Estimated by a model fitted to DFT

[estimated HSE06] low quartz (SiO2), nearest-neighbor pair of S replacing an O atom and Hf in place of one Si atom (remark: shallow levels aren't counted): thermodynamic +1/0 level above the valence band = 2.15 eV